ordered Ga₀.₅Al₀.₅N (Pna2₁, #33), Te replacing N; an ML model of the study of a defect (r²SCAN, against HSE06's band edges) (remark: further charges may be stable); defect formation energy E_f (EF at midgap, most favorable chemical potentials): 5.0 eV
Ca₃Ni₄Zn₄ (I4̄3m, #217); ML-r²SCAN; estimated energy gap: 0.0 eV
ordered Al₀.₇₅In₂.₂₅As₃.₅P₀.₅ (P4/mmm, #123), neutral Al vacancy, μ_Al at the Al-rich limit; ML-r²SCAN+rVV10; formation energy: 3.2 eV
Ba₂ZnCrO₆ (Fm3̄m, #225), Znᵢ migration, ion charge: 2, path: the easiest; ML-HSE06 on a learned potential's paths; diffusion energy barrier: 0.5 eV
Fm-3m Ca(100) on P42/nmc HgI2(001); ML-r²SCAN+rVV10 with HSE06 band edges (remark: this method failed a lab check); n-SBH: -0.1 eV
amorphous S83Sn10Ge7 oxide; ML-r²SCAN+rVV10 (remark: a learned potential made the glass); mass density (ρ): 3.2 g cm⁻³
Mg12NbV5O19 (Pc); ML-r²SCAN+U; formation energy per atom: -2.8 eV/atom
SrAu₂ZnSn (I4̄m2, #119); ML-r²SCAN; formation energy per atom: -0.6 eV/atom
Nb₃Sb contact to Ga₂AsP (001); ML-r²SCAN; interface energy: 0.6 J/m2
Rb₂CuBr₃(100) slab (Pnma, #62), from the bulk band edges; ML-r²SCAN+rVV10; ionization potential (IP): 4.1 eV
NdCd (100) deposited on Al (111); ML-r²SCAN+rVV10 (remark: this method failed a lab check); work of separation: 2.2 J/m2
Zn (Im-3m), dilute Ga solute; ML-r²SCAN; solution energy E_sol (elemental solute reference): 0.2 eV
Ca₅Cu(001) slab (Pmma, #51); ML-r²SCAN; work function: 2.8 eV
amorphous Ge₄Sb₇₁Te₇S₁₈; ML-r²SCAN+rVV10 (remark: a learned potential made the glass); mass density (ρ): 5.6 g cm⁻³
amorphous Sn56Zn26Ge18 oxide; ML-r²SCAN with HSE06's shift (remark: a learned potential made the glass; this method failed a lab check); estimated Tauc gap energy ET: 2.4 eV
ordered Ga₀.₅In₀.₅Sb(101) slab (I4̄2d, #122), from the bulk band edges; ML-r²SCAN+rVV10; ionization potential (IP): 4.5 eV
LaGd4Y3O8Te2F4 (P4mm); ML-r²SCAN; bulk modulus: 99 GPa
Fr₃CdO₃ (P2₁/c, #14); ML-r²SCAN+U; bulk modulus: 27 GPa
KMnMoO₄F (P1̄, #2); ML-DD-r²SCANH with spin-orbit coupling; estimated energy gap: 5.3 eV
HfC (P6₃/mmc, #194), Cᵢ migration, path: the easiest; ML-r²SCAN on a learned potential's paths; diffusion energy barrier: 1.0 eV
amorphous Ge₁₄Si₂₄Se₆₂; ML-r²SCAN with HSE06's shift (remark: a learned potential made the glass; this method failed a lab check); estimated Tauc gap energy ET: 2.0 eV
GaFe3Co4 (Im-3m), (110) surface; ML-r²SCAN; surface energy per unit area: 2.5 J/m2
CaZn(AsO₄)F (C2/c, #15); ML-r²SCAN; isotopically pure average lattice thermal conductivity at 300 K (r2SCAN, BTE): 1.9 W m-1 K-1
Ba₃Sb₂O (Pbam, #55), Ba_Sb + Sb_Ba antisite pair, charge: 0; ML-r²SCAN+rVV10; energy cost of swapping two nearby atoms: 4.1 eV